Estimates, from a fitted model

# ML-estimated Young's modulus [GPa]; ML-estimated θ_D [K]; ML-estimated coefficient of thermal expansion [10⁻⁶/K]; ML-estimated formation enthalpy [eV atom⁻¹]
Pt-Pd compound Pt13Pd126: 146 270 11 -0.02
Cs2AgSb (cesium silver antimonide): 16.6 110 37 -0.45
FTe2: 39.1 180 23 -0.83
Zr4AlW2C4: 313 480 7.1 -0.76
Pt2Rh17: 333 420 9 0.00
Al-Pt compound Al0.49Pt3.51: 201 250 9 -0.32
RuBrO4 [I41md]: 60 270 20 -0.49
Ti0.9Mg0.1Ir0.97: 241 330 9 -0.80
Ge2Nb2Se: 170 350 11 -0.62
Rh2AlC (rhodium aluminum carbide): 227 410 9 -0.50
Ti1.4Si0.6O4: 222 680 6.3 -3.22
Sr2ZrB5Te11H3: 32.4 170 16 -0.43
Li-Zr compound Li2Zr: 34.7 290 21 0.05
Hf0.9Sc0.1O2 (hafnium scandium oxide): 249 470 6.6 -3.85
Ti0.39W0.61C (titanium tungsten carbide) [Fm-3m]: 513 640 6.8 -0.50
V0.96Mo0.04O1.01 (vanadium molybdenum oxide): 229 600 10 -2.25
CsHgSbS2.98Te0.02: 25.9 140 23 -0.63
Ni4Sb9.7Sn2.3: 105 240 13 -0.21
TbN6: 58 320 21 -0.04
La4As3: 90 230 12 -1.47
Bi6O: 43.2 120 16 -0.21
Li3GaP2 (lithium gallium phosphide): 100 500 16 -0.74
Ti3GaN (titanium gallium nitride): 250 510 9 -1.09
Zn5O2(PO4)2: 91 400 6.0 -2.22
Pd0.99O0.01 (palladium oxide): 129 270 12 -0.02
Mn0.53Co0.47NiGe (manganese cobalt nickel germanide) [P63/mmc]: 164 350 14 -0.31
YbGdYLuSi4O14: 177 480 3.3 -3.54
TmPSe4: 41.3 190 13 -0.95
Te0.99Cr0.01O2: 54 240 16 -1.11
GeC1.017Cr0.009Mn0.006: 333 690 3.5 0.17
Y1.78Ho1.22NbO7 (yttrium holmium niobium oxide): 200 480 9 -3.67
Zn1.16Si0.792Ag1.72Ge0.198Se4 [I-4]: 50 210 7.8 -0.48